Approximate values: calculated results with some random noise added.

For the N–Si complex (N(B)–Si(B)) in hexagonal boron nitride (remark: the host may rearrange around N_B–Si_B(0)), approximate HSE06 hybrid DFT gives the pairing energy (positive means attraction) for neutral pair from neutral constituents as about 1.22 eV.
System: the C–Ca complex (C(O)–Ca(Hf)) in baddeleyite-type hafnium(IV) oxide; functional: approximate r2SCAN meta-GGA; pairing energy (positive means attraction) for C(O)^-2 + Ca(Hf)^-2 ⇌ (C(O)–Ca(Hf))^-4: about -1.4 eV.
For reference, the approximate r²SCAN (Ansatz, on a learned potential's structure, mesh ang: 32) grain boundary segregation energy per defect for the Cu Σ11(113) boundary containing one tight-site vacancy per 2-fold cell is about -0.40 eV.
The approximate r2SCAN meta-GGA number for the site energy inside GaP with respect to that inside Si of interfacial O_i in GaP/Si(001) (1.69·10¹⁴ at./cm²) is 1.50 eV.
In approximate HSE06 hybrid DFT, the band offset shift (In0.5Al0.5P − In0.5Ga0.5P) associated with substitutional Sc on the Al, Ga or In site at the In0.5Al0.5P/In0.5Ga0.5P(001) heterointerface (1.55·10¹⁴ at./cm²) is about 0.04 eV.
For V(Ti)-mediated Zn(Ti) diffusion in titanium(IV) carbide (Fm-3m, cubic, rock-salt) (remark: The search reached its limit of time before it had tried every likely hop, so a lower path is likelier than usual; The C atoms round a vacancy of Ti can bond to each other in many ways, of which a search meets only some), the E_m (3D) expected from approximate r2SCAN meta-GGA is about 5.4 eV.
With the approximate HSE06 hybrid DFT functional, the energy at the Ga site in the second atomic layer of In0.5Ga0.5As relative to the main interface site for zinc sitting on gallium or indium sites where the In0.5Ga0.5As layer meets the underlying InP(001) (1.43·10¹⁴ at./cm²) works out to about -0.01 eV.
With approximate HSE06 hybrid DFT, the E_m (3D) for Co hopping between interstitial positions in germanium (Fd-3m, cubic, diamond-cubic, 1+ charge state, unpaired electrons: 2) (remark: The search reached its limit of time before it had tried every likely hop, so a lower path is likelier than usual) is about 0.26 eV.
